a RuZn3 contact on CdSe(0001) was studied in ML-r2SCAN, where its areal energy density of the interface equals 0.6 J/m^2. a FeB4 contact on CdS(000-1) was studied in ML-r2SCAN, where its areal energy density of the interface equals 1.7 J/m^2. a Ni2Si contact on SiGe(110) was studied in ML-r2SCAN, where its areal energy density of the interface equals 1.2 J/m^2. Within ML-r2SCAN, an AuIn2 contact on InAs(100) is found to have an areal energy density of the interface of 0.7 J/m^2.